Properties predicted by machine learning (not simulated directly)

ML-r2SCAN+rVV10 gives monoclinic ZnAu2SnTeS3 (Pm) a K0 of 35 GPa.